These calculated values have been blurred a little, so none is exact

HfO$_{2}$ (Pca2$_{1}$, no. 29), F–vacancy pair moving on the O sublattice, polar orthorhombic, charge state +1; approximate r2SCAN meta-GGA (remark: At the highest saddle the closed shell isn't the lowest electronic state; If the spin changes on the way, to 2 unpaired electrons, the barrier in r2SCAN could be as low as 2.42 eV; If the spin changes on the way, to 2 unpaired electrons, the barrier in HSE06 could be as low as 2.57 eV; In r2SCAN, in the smaller cell, this record's own spin lies at only 1.73 eV at the highest saddle of the path with 2 unpaired electrons); migration barrier E$_{m}$ in the [0 0 1] direction 3 eV